Estimates, from a fitted model

Table. ML-estimated band gap [eV].
InAgMo3Cl4O21 = 2.9
strontium selenogallate (SrGa2Se4) = 2.9
Cu2MgGeTe4 = 1.0
Sr2PbO3F2 = 2.6
Sn0.2Ge3.8TeSe3 = 0.78
SbTeBr = 1.4
Cs3B6H12Se4Br = 4.5
AgCu3SiTe4 = 1.2
Na2Ba(SnS3)2 = 2.6
NaLaCdP2 = 1.4
YSO = 2.7
Fe2SiAg14P6O26 = 2.7
rubidium hafnium chloride (Rb2HfCl6) = 5.3
Mg2CdS3 = 3.9
NaErBr4 = 5.1
Hg0.0291Pt0.9409S2 = 0.9
AlP0.92As0.08 = 2.4
Cd0.73Eu0.27S0.5Sb0.5 = 0.9
KCeTe2 = 2.0
RbMgH3N2 = 3.7
Li3HoZn3As4 = 0.9
Cs2Hg6O7 = 2.3
ZnCdGeS4 = 3.1
La9Tm3Cd2S20 = 2.4